These calculated values have been blurred a little, so none is exact

{"compound": "wurtzite ZnO", "space_group": "P63mc", "system": "In substituting for Zn paired with a Na atom occupying a Zn site", "method": "approximate HSE06", "remark": "a level of Na_Zn may be missing", "defect-pair binding energy for In_Zn(+1) + Na_Zn(-1) → In_Zn–Na_Zn(0) [eV]": 0.8}